Properties predicted by machine learning for possibly hypothetical materials.

Fe₆Au₂P₅ in I4/mmm by ML-r²SCAN -> electronic density of states at the Fermi level N(EF) 0.455 per eV per atom
TaTi4Nb2Ni in P-6 by ML-r²SCAN -> electronic density of states at the Fermi level N(EF) 1.13 per eV per atom
Rh₅GeGa₄ in P4/mmm by ML-r²SCAN -> electronic density of states at the Fermi level N(EF) 0.344 per eV per atom
Al₆Fe₂Nb in C222 by ML-r²SCAN -> electronic density of states at the Fermi level N(EF) 0.379 per eV per atom
AlPd₅Ti₄ in Pmmm by ML-r²SCAN -> electronic density of states at the Fermi level N(EF) 0.710 per eV per atom
ThCa₃B₂₄ in Cmmm by ML-r²SCAN -> electronic density of states at the Fermi level N(EF) 0.0609 per eV per atom
Rh₆Sr₂As₅ in I4/mmm by ML-r²SCAN -> electronic density of states at the Fermi level N(EF) 0.429 per eV per atom
Al₃Mn₂Si₂ in Cm by ML-r²SCAN -> electronic density of states at the Fermi level N(EF) 0.260 per eV per atom
Bi₅SrO₈ in P4/m by ML-r²SCAN -> electronic density of states at the Fermi level N(EF) 0.145 per eV per atom
Mg₁₇Yb₂ in R3̄m by ML-r²SCAN -> electronic density of states at the Fermi level N(EF) 0.540 per eV per atom
Ca₂Ge₁₀Pd₄₀N₃ in P2₁/c by ML-r²SCAN -> electronic density of states at the Fermi level N(EF) 0.298 per eV per atom
Ga₇Ti₁₆C₈Br in P6̄m2 by ML-r²SCAN -> electronic density of states at the Fermi level N(EF) 0.326 per eV per atom